Estimates, from a fitted model

Columns: ML-estimated Debye temperature [kelvin]; ML-estimated indentation hardness [GPa]; ML-estimated thermal conductivity [W/mK]; ML-estimated volume modulus [GPa]
cubic CdSiNi2H2 (F-43m) 372, 4.90, 31.1, 118
monoclinic Ni0.05Ti0.4Zr0.6Te3 (P21/m) 185, 1.76, 5.6, 39.6
Ba2FePO6 395, 6.8, 3.41, 107
TbSbAsTa 260, 4.53, 6.4, 107
P-3m1 Co10SiP3 438, 8.8, 2.45, 211
ScIrSb 260, 6.4, 9.4, 140
HfPd2F 251, 3.99, 19.0, 160
Cs3NbPt5 126, 2.51, 4.73, 47.8
BiZn2 158, 1.28, 11.6, 47.4
Ti0.86Ga0.14 412, 4.30, 9.0, 109
CaSb3 198, 1.68, 9.7, 37.8
ZrCrO 495, 10.1, 12.5, 174
Si20SbMo4 643, 10.8, 15.1, 151
Cu4InNbO8 405, 7.1, 2.81, 131
YbFe2 272, 3.89, 13.5, 97
As6Ba14O9TiZr 225, 3.70, 0.90, 49.6
Ba0.89Ir4P11.7As0.3 396, 12.7, 7.4, 164
HoNi2NCl2 252, 4.08, 4.02, 55
Na2AgP 259, 1.65, 1.54, 31.9
La0.89Ce0.11H2 325, 3.63, 16.5, 60
Ba3CrN3F 242, 4.16, 1.24, 55
F-43m Ga0.26In0.74As0.77Sb0.23 248, 3.86, 5.4, 60
W0.94As0.06 341, 8.8, 26.9, 309
CoPb2 179, 2.10, 16.4, 76
P4/mmm LaSi2Mo2C 429, 7.6, 16.3, 161
hexagonal Nb5Mo3 (P63/mcm) 335, 3.76, 75, 210
Na2Ti2Bi2O 177, 2.34, 1.53, 47.7
Cs2Cr4Te13 152, 1.56, 2.65, 26.9
GeRu0.7Rh0.38 364, 6.3, 6.0, 184
CaZrTa 217, 2.25, 19.2, 58
tetragonal Ag0.892In5.473Cs0.03Se7.605 (P-42m) 178, 1.71, 1.49, 31.9
Ni6W6C0.75N0.25 408, 13.1, 9.9, 329